{"formula": "monoclinic Ba2P6O17", "sg": "P21, #4", "xc": "ML-r²SCAN", "13 component of the elastic stiffness tensor in Voigt notation [GPa]": 22}
{"formula": "V3Mn4Ru", "sg": "Pmmm", "xc": "ML-r²SCAN", "energy of cohesion [eV/atom]": 4.3}
{"formula": "rhombohedral In7S10", "sg": "R32, #155", "xc": "ML-r2SCAN and r2SCAN+rVV10", "linear birefringence": 0.04}
{"formula": "tetragonal Pt5SnSi", "sg": "P4/mmm, #123", "xc": "ML-r²SCAN", "root-mean-square Fermi velocity [×10⁵ m/s]": 6.2}